Surrogate-model predictions

| crystal | space group | system | theory | remark | result |
|---|---|---|---|---|---|
| cubic BAs | - | nearest-neighbour configuration of O occupying one As site and Cl substituting for As | ML-HSE06 | shallow levels aren't counted | +1/0 level relative to the VBM 1.31 eV |
| bixbyite In2O3 | - | one O atom in an interstitial position directly beside the C_In substitutional defect | ML-predicted HSE06 | shallow levels aren't counted | +3/+2 level relative to the VBM 0.51 eV |
| 4H-SiC | P63mc | Si_C-Ta_C pair | ML-HSE06 | shallow levels aren't counted | position of the +1/0 level above the VBM 2.63 eV |
| Hf0.5Zr0.5O2 in hafnia's polar orthorhombic form, with Hf and Zr in alternate (001) planes | - | Mg_Zr-Zr_O pair | surrogate HSE06 | shallow levels aren't counted | energy of the +5/+4 transition above the valence band top 0.4 eV |